Machine-learning estimates, not calculations

monoclinic Ga2O3 (100) with a tetragonal FeNi (101) overlayer by ML-predicted r²SCAN+rVV10 (remark: this method failed a lab check: work of separation) => work per unit area to separate the interface into two free surfaces 1.1 J m-2
Fm-3m LiI(100) on I-43m Ca4Al6O13(100) by ML-predicted r²SCAN+rVV10 => work per unit area to separate the interface into two free surfaces 0.9 J m-2
pyrochlore Bi2Ir2O7 (100) with a tetragonal Ni2B (211) overlayer by ML-predicted r²SCAN+rVV10 => work per unit area to separate the interface into two free surfaces 2 J m-2
Sr-ended SrHfO3 (010)–Pb (001) interface by ML-predicted r²SCAN+rVV10 (remark: this method failed a lab check: a work of adhesion's change between two substrates) => reversible work per unit area to separate the interface into two free surfaces 0.6 J m-2
I4/mmm Pr2O2Te(103) on P-4m2 CdZnTe2(112) [zincblende (110)] by ML-predicted r²SCAN+rVV10 => work per unit area to separate the interface into two free surfaces 0.6 J m-2
orthorhombic SrSnO3 (101) with a cubic NaCl (100) overlayer by ML-predicted r²SCAN+rVV10 => work per unit area to separate the interface into two free surfaces 1.1 J m-2
orthorhombic K2PtS2 (011) with a hexagonal MgB2 (10-11) overlayer by ML-predicted r²SCAN+rVV10 (remark: this method failed a lab check: work of separation) => work per unit area to separate the interface into two free surfaces 0.6 J m-2
tetragonal MgF2 (100) with a hexagonal Pt2Ge (10-10) overlayer by ML-predicted r²SCAN+rVV10 (remark: this method failed a lab check: work of separation) => work per unit area to separate the interface into two free surfaces 0.3 J m-2
post-perovskite CaPtO3 (011) with a cubic MgSe2 (100) overlayer by ML-predicted r²SCAN+rVV10 => work per unit area to separate the interface into two free surfaces 1.3 J m-2
Cmce Ga(100) on P63/mmc SrAgP(0001) by ML-predicted r²SCAN+rVV10 (remark: this method failed a lab check: work of separation) => work per unit area to separate the interface into two free surfaces 1.1 J m-2
hexagonal Zr (0001) with a hexagonal Ti2AlC (0001) overlayer by ML-predicted r²SCAN+rVV10 => work per unit area to separate the interface into two free surfaces 3.9 J m-2
cubic ZrRh3 (100) with a hexagonal V2AlC (0001) overlayer by ML-predicted r²SCAN+rVV10 => work per unit area to separate the interface into two free surfaces 5.7 J m-2
tetragonal Pt3Ge (101) with a rhombohedral PdCoO2 (01-15) overlayer by ML-predicted r²SCAN+rVV10 => work per unit area to separate the interface into two free surfaces 2.6 J m-2
vacancy-ordered double perovskite Cs2ZrCl6 (100) with an orthorhombic IrGe (001) overlayer by ML-predicted r²SCAN+rVV10 (remark: this method failed a lab check: work of separation) => work per unit area to separate the interface into two free surfaces 0.3 J m-2
tetragonal K2MgH4 (001) with a cubic TmAu (100) overlayer by ML-predicted r²SCAN+rVV10 (remark: this method failed a lab check: work of separation) => work per unit area to separate the interface into two free surfaces 0.7 J m-2
P2/c LuTaO4(010) on R-3m SmSI(0001) by ML-predicted r²SCAN+rVV10 => work per unit area to separate the interface into two free surfaces 0.2 J m-2
monoclinic SrGa4O7 (100) with an orthorhombic Hf3AlN (010) overlayer by ML-predicted r²SCAN+rVV10 (remark: this method failed a lab check: work of separation) => work per unit area to separate the interface into two free surfaces 3.8 J m-2
cubic ScSe (100) with a tetragonal TiAl3 (101) overlayer by ML-predicted r²SCAN+rVV10 => work per unit area to separate the interface into two free surfaces 1.4 J m-2
P63/mmc LiNbO2(0001) on Pnna BiNbO4(010) by ML-predicted r²SCAN+rVV10 => work per unit area to separate the interface into two free surfaces 1.6 J m-2
cubic CaTe (100) with a rutile RuO2 (100) overlayer by ML-predicted r²SCAN+rVV10 (remark: this method failed a lab check: work of separation) => work per unit area to separate the interface into two free surfaces 1.2 J m-2
cubic CsPbCl3 (100) with a FeB-type ZrGe (110) overlayer by ML-predicted r²SCAN+rVV10 (remark: this method failed a lab check: work of separation) => work per unit area to separate the interface into two free surfaces 0.8 J m-2
hexagonal BaAgSb (0001) with a cubic Mg2Sn (111) overlayer by ML-predicted r²SCAN+rVV10 => work per unit area to separate the interface into two free surfaces 0.9 J m-2
C54-type TiSi2 (001)–Rh (111) interface by ML-predicted r²SCAN+rVV10 (remark: this method has passed no lab check, and failed one on pairs that react) => reversible work per unit area to separate the interface into two free surfaces 5 J m-2
tetragonal PbClF (001) with a cubic MgAl2O4 (100) overlayer by ML-predicted r²SCAN+rVV10 => work per unit area to separate the interface into two free surfaces 1.1 J m-2